Surrogate-model predictions

When the nearest-neighbour pair of Y on the Si sublattice and As substituting for Si in alpha-quartz SiO2 in P3221 is calculated with surrogate HSE06 (remark: shallow levels aren't counted), the transition level above valence band (+1/0) is 1.12 eV.
When Nb in place of one Zr atom beside I at an O site in monoclinic ZrO2 is calculated with ML-predicted HSE06 (remark: shallow levels aren't counted), the 0/-2 charge-state transition energy above the VBM is 4.87 eV.
When Fe substituting for Sc directly beside a single N atom replacing O in bixbyite Sc2O3 is calculated with ML-estimated HSE06 (remark: shallow levels aren't counted), the transition level for 0/-1 relative to the VBM is 2.44 eV.
We ran surrogate HSE06 on a complex of Ta replacing a Zn atom and a Ga vacancy in crystalline InGaZnO4, with Ga and Zn ordered in rows (remark: shallow levels aren't counted) and found that its E(+2/+1) − E_VBM is 0.63 eV.
When the 1NN complex of Zn occupying one Hf site with the Si-on-Hf substitution in HfZrO4 in Pc (an ordered alloy) is calculated with estimated HSE06 (remark: shallow levels aren't counted), the +2/+1 level, VBM-referenced is 0.39 eV.
When a complex of arsenic replacing an oxygen atom and interstitial fluorine in monoclinic HfO2 is calculated with surrogate HSE06 (remark: shallow levels aren't counted), the thermodynamic +4/+2 level above the valence band is 1.89 eV.
When carbon substituting for oxygen next to a V_Ga vacancy in monoclinic Ga2O3 is calculated with estimated HSE06 (remark: shallow levels aren't counted), the position of the +4/+3 level above the VBM is 1.6 eV.
We ran ML-HSE06 on the Al_Ti-Cu_Ti pair in anatase TiO2 (remark: shallow levels aren't counted) and found that its -3/-4 level, VBM-referenced is 2.07 eV.
When Cd substituting for In adjacent to Cu at a site normally held by In in zinc-blende InP is calculated with ML-predicted HSE06 (remark: shallow levels aren't counted), the 0/-1 thermodynamic level (from VBM) is 0.19 eV.
We ran estimated HSE06 on a pair made of a substitutional vanadium impurity at the Si site and interstitial Cu in 4H-silicon carbide in P63mc, no. 186 (remark: shallow levels aren't counted) and found that its ε(0/−1) − Ev is 3.01 eV.
When an interstitial O atom next to C occupying one O site in bixbyite In2O3 is calculated with ML-HSE06 (remark: shallow levels aren't counted), the +5/+4 charge-state transition energy above the VBM is 0.57 eV.
When Zr on Hf's site next to interstitial Be in HfSiO4 in I41/amd is calculated with estimated HSE06 (remark: shallow levels aren't counted), the +2/0 level, VBM-referenced is 4.82 eV.
We ran ML-predicted HSE06 on a complex of substitutional tantalum on the boron sublattice and titanium in place of one boron atom in h-BN (remark: shallow levels aren't counted) and found that its (-1/-2) level measured from the valence band maximum is 5.4 eV.
We ran estimated HSE06 on the Be vacancy beside Mo in place of one Be atom in wurtzite BeO (remark: shallow levels aren't counted) and found that its -1/-2 ionization level above the VBM is 6.74 eV.
We ran surrogate HSE06 on one Al atom in place of a host Mg atom and substitutional Sb on the Mg site on neighbouring sites in rock-salt MgO (remark: shallow levels aren't counted) and found that its position of the 0/-2 level above the VBM is 6.37 eV.
We ran ML-predicted HSE06 on substitutional Zn on the Ge sublattice beside Br substituting for O in rutile GeO2 (remark: shallow levels aren't counted) and found that its +3/+1 ionization level above the VBM is 0.21 eV.